Surrogate-model predictions

## film of Pnma Cr3C2(100) on I-42d ZnGeAs2(110)
ML-predicted r2SCAN+rVV10 results
remark: this method failed a lab check: work of separation
W_sep: 2.56 J m-2

## film of P6/mmm NdGa2(0001) on Fm-3m CoSi2(111)
ML-predicted r2SCAN+rVV10 results
W_sep: 2.83 J m-2

## film of Cmcm SrSn(010) on P6_3/mmc Ti(10-11)
ML-predicted r2SCAN+rVV10 results
W_sep: 1.54 J m-2

## film of P6/mmm YSi2(10-10) on P4/mmm MnPt(001)
ML-predicted r2SCAN+rVV10 results
W_sep: 4.14 J m-2